ML-r2SCAN gives Pt$_3$In$_3$Se$_4$ (space group Immm) a density of states at the Fermi level of 0.30 per eV per atom. ML-r2SCAN gives Tl$_2$PaPuO$_6$ (space group R$\bar{3}$m) a m$_n$* parallel to the (001) plane of 11 m_e. ML-r2SCAN predicts that K$_3$Al(LaO$_3$)$_2$ (space group P$\bar{1}$) has an electron Fröhlich coupling constant of 2.9. ML-r2SCAN predicts that Ag3Sn2Sb (space group C2/c) has a negative of the ratio of the real to the imaginary part of the permittivity at 633 nm of 0.5. ML-r²SCAN+rVV10 and r²SCAN predicts that KLaTe$_2$ (space group R$\bar{3}$m) has a mean longitudinal optical phonon energy of 20 meV. ML-r²SCAN+rVV10 gives the (101) surface of Zn3SeS2 (space group Imm2) an occupied surface-state energy relative to the VBM of 0.51 eV. ML-r2SCAN gives SnSb (space group P213) a density of states at the Fermi level of 0.41 per eV per atom. ML-r2SCAN gives LiTmS$_2$ (space group R$\bar{3}$m) a ΔE(VB1–VB2) of 0.01 eV. ML-r²SCAN+rVV10 with HSE06 band edges predicts that a BaF$_2$(110) (Fm$\bar{3}$m)/BaS(100) (Fm$\bar{3}$m) heterostructure has a ΔE$_c$ (BaF$_2$ relative to BaS) of 1.5 eV. ML-r²SCAN+rVV10 predicts that Sr$_2$GeSe$_4$(010) (Ama2) covered by WS$_2$(0001) (P6$_3$/mmc) has a dipole potential step across the interface of 0.2 eV. ML-r2SCAN predicts that YLa$_5$Ga$_2$ (space group I4/mmm) has an absorption cross section per unit volume of a small sphere in water from 700 to 1350 nm of 3.7 μm²/μm³. ML-r2SCAN gives the GeS(11$\bar{2}$0) surface (space group P6$_3$mc) an occupied surface-state energy relative to the VBM of 0.16 eV. ML-r2SCAN gives Mg4ZrN4 (space group P-1) a vibrational free energy F$_{vib}$ at T = 50 K of 70 meV per atom. ML-r2SCAN gives NiSb2O6 (space group P42/mnm) a vibrational free energy F$_{vib}$ at T = 600 K of -22 meV per atom. ML-HSE06 + spin-orbit coupling predicts that a Si$_{1-x}$Ge$_x$ (x = 0.84375)/Si$_{1-x}$Sn$_x$ (x = 0.03125) heterostructure grown on Ge(110) has an estimated bandgap of Si$_{0.96875}$Sn$_{0.03125}$ of 0.8 eV. ML-r2SCAN gives SiPd$_3$P (space group P2$_1$/c) a maximum plasma energy ħω_p of 3.5 eV. ML-r²SCAN+rVV10 and r²SCAN gives LaScSe3 (space group P21/m) a total infrared absorption intensity of 2305 km/mol. ML-r2SCAN predicts that UMgOsO6 (space group P-42c) has a phonon cut-off frequency ν$_{max}$ of 795 cm-1. ML-r2SCAN gives HgFe$_4$P$_4$Se (space group R3m) a vibrational free energy F$_{vib}$ at T = 100 K of 41 meV per atom. ML-r2SCAN predicts that Ag$_8$Ga$_7$SbSe$_8$S$_8$ (space group P1) has a largest longitudinal piezoelectric voltage constant of 68 mV m/N. ML-r²SCAN+rVV10 shifted to the HSE06 gap predicts that CuNpO2(TeO3)2 (space group P-1) has an energy at which direct absorption first reaches 1 per micrometre of 3.0 eV. ML-r²SCAN+rVV10 shifted to the HSE06 gap gives K2Rb2CeMg4S8 (space group P21) a birefringence Δn at 589 nm of 0.10. ML-r²SCAN+rVV10 shifted to the HSE06 gap predicts that MnTcSbP$_2$O$_8$F$_{10}$ (space group P1) has a direct contribution to the absorption coefficient at 589 nm of 0 per μm. ML-r2SCAN gives Cs2Ca5TiSe8 (space group C2221) a mass density of 3.9 g cm⁻³.